## CaZnF4(001) (I41/a) on CuInS2(110) (I-42d)
ML-r2SCAN+rVV10 with HSE06 band edges results
conduction band offset ΔEc (positive if lower in the substrate): 1.87 eV

## Fddd Sc2S3(111) on Fm-3m BaSe(100)
ML-r2SCAN+rVV10 with HSE06 band edges results
conduction band offset ΔEc (positive if lower in the substrate): -1.10 eV

## MoS2(0001) (P63/mmc) on GaN(100) (F-43m)
ML-r2SCAN+rVV10 with HSE06 band edges results
conduction band offset ΔEc (positive if lower in the substrate): -0.09 eV

## MgAl2O4(100) (Fd-3m) on Au2O3(110) (Fdd2)
ML-r2SCAN+rVV10 with HSE06 band edges results
conduction band offset ΔEc (positive if lower in the substrate): 3.55 eV

## InSe(0001) (R3m) on SrCu2O2(101) (I41/amd), coincidence cell 2
ML-r2SCAN+rVV10 with HSE06 band edges results
conduction band offset ΔEc (positive if lower in the substrate): -2.47 eV

## BaSiN2(010) (Cmce) on BaZrO3(100) (Pm-3m)
ML-r2SCAN+rVV10 with HSE06 band edges results
conduction band offset ΔEc (positive if lower in the substrate): 1.88 eV

## BAs(110) (F-43m) on RuSb2(010) (Pnnm)
ML-r2SCAN+rVV10 with HSE06 band edges results
conduction band offset ΔEc (positive if lower in the substrate): 1.43 eV

## MgTe2O5(110) (Pbcn) on SrS(100) (Fm-3m)
ML-r2SCAN+rVV10 with HSE06 band edges results
conduction band offset ΔEc (positive if lower in the substrate): -0.59 eV

## R-3m Bi2Te3(0001) on P63/mmc LiO(11-20)
ML-r2SCAN+rVV10 with HSE06 band edges results
conduction band offset ΔEc (positive if lower in the substrate): -3.17 eV

## Ama2 Sr2GeSe4(010) on P-4m2 InGaAs2(100) [zincblende (110)]
ML-r2SCAN+rVV10 with HSE06 band edges results
conduction band offset ΔEc (positive if lower in the substrate): 0.95 eV

## Ga2Se3(010) (Cc) on CuAlO2(10-10) (P63/mmc)
ML-r2SCAN+rVV10 with HSE06 band edges results
conduction band offset ΔEc (positive if lower in the substrate): -0.61 eV

## P63/mmc BaNiO3(11-20) on I4/mmm K2UO4(001)
ML-r2SCAN+rVV10 with HSE06 band edges results
conduction band offset ΔEc (positive if lower in the substrate): -1.35 eV

## CeO2(111) (Fm-3m) on Cu2ZnSiS4(010) (Pmn21)
ML-r2SCAN+rVV10 with HSE06 band edges results
conduction band offset ΔEc (positive if lower in the substrate): -1.14 eV

## Pnnm OsP2(101) on P-4m2 CdZnTe2(001) [zincblende (100)]
ML-r2SCAN+rVV10 with HSE06 band edges results
conduction band offset ΔEc (positive if lower in the substrate): -0.06 eV

## HfO2(100) (Pca21) on YSF(0001) (P63/mmc)
ML-r2SCAN+rVV10 with HSE06 band edges results
conduction band offset ΔEc (positive if lower in the substrate): 0.83 eV

## Pnnm OsSb2(101) on C2/c LaNbO4(010)
ML-r2SCAN+rVV10 with HSE06 band edges results
conduction band offset ΔEc (positive if lower in the substrate): -0.62 eV

## KCl(100) (Fm-3m) on LaOS(110) (Cmce)
ML-r2SCAN+rVV10 with HSE06 band edges results
conduction band offset ΔEc (positive if lower in the substrate): 0.41 eV

## CaHI(001) (P4/nmm) on TaON(111) (P21/c), coincidence cell 2
ML-r2SCAN+rVV10 with HSE06 band edges results
conduction band offset ΔEc (positive if lower in the substrate): 1.30 eV

## Ag3PS4(100) (Pmn21) on ZnWO4(010) (P2/c)
ML-r2SCAN+rVV10 with HSE06 band edges results
conduction band offset ΔEc (positive if lower in the substrate): -0.08 eV

## RbLuS2(10-14) (R-3m) on KErTe2(10-11) (R-3m)
ML-r2SCAN+rVV10 with HSE06 band edges results
remark: 4f levels left out
conduction band offset ΔEc (positive if lower in the substrate): 0.59 eV

## R3m RbIO3(11-20) on P63mc ZnO(0001)A, fit 2
ML-r2SCAN+rVV10 with HSE06 band edges results
conduction band offset ΔEc (positive if lower in the substrate): 0.74 eV

## RuSe2(100) (Pa-3) on SnSe(010) (Cmcm)
ML-r2SCAN+rVV10 with HSE06 band edges results
conduction band offset ΔEc (positive if lower in the substrate): -0.20 eV

## ZrO2(001) (P42/nmc) on BaMg2P2(0001) (P-3m1)
ML-r2SCAN+rVV10 with HSE06 band edges results
conduction band offset ΔEc (positive if lower in the substrate): 0.14 eV

## LiBr(110) (Fm-3m) on Sr2SnS4(100) (Ama2)
ML-r2SCAN+rVV10 with HSE06 band edges results
conduction band offset ΔEc (positive if lower in the substrate): 1.83 eV

## P-3m1 CaO2H2(0001) on R-3m CaGa2As2(10-14)
ML-r2SCAN+rVV10 with HSE06 band edges results
conduction band offset ΔEc (positive if lower in the substrate): 0.94 eV

## LiZnN(110) (F-43m) on KF(100) (Fm-3m)
ML-r2SCAN+rVV10 with HSE06 band edges results
conduction band offset ΔEc (positive if lower in the substrate): -0.83 eV

## F-43m ZnSe(110) on P-3m1 SrZn2P2(0001), fit 2
ML-r2SCAN+rVV10 with HSE06 band edges results
conduction band offset ΔEc (positive if lower in the substrate): 0.12 eV

## Na4OI2(001) (I4/mmm) on BaSiO3(001) (P212121)
ML-r2SCAN+rVV10 with HSE06 band edges results
conduction band offset ΔEc (positive if lower in the substrate): -1.04 eV

## HfS3(001) (P21/m) on ZnS(110) (F-43m)
ML-r2SCAN+rVV10 with HSE06 band edges results
conduction band offset ΔEc (positive if lower in the substrate): -1.47 eV

## WSe2(0001) (P63/mmc) on SrO(100) (Fm-3m)
ML-r2SCAN+rVV10 with HSE06 band edges results
conduction band offset ΔEc (positive if lower in the substrate): -3.24 eV

## AgCoO2(10-10) (P63/mmc) on SrZrN2(10-14) (R-3m), coincidence cell 2
ML-r2SCAN+rVV10 with HSE06 band edges results
conduction band offset ΔEc (positive if lower in the substrate): 0.14 eV

## Pb2O3(100) (P21/c) on Ag2ZnSnS4(001) (I-42m)
ML-r2SCAN+rVV10 with HSE06 band edges results
conduction band offset ΔEc (positive if lower in the substrate): -0.24 eV